## MgPd3Au3 (space group P63/m)
ML-r2SCAN results
bulk modulus B: 149 GPa

## DyMn3 (space group Cmcm)
ML-r2SCAN results
bulk modulus B: 59 GPa